Machine-learning estimates, not calculations

Calculations on Mg substituting for C directly beside Sb at a site normally held by Si in 4H-SiC with ML-predicted HSE06 yield a binding energy (attraction positive) for Mg_C(0) + Sb_Si(+1) → Mg_C–Sb_Si(+1) of 0.83 eV.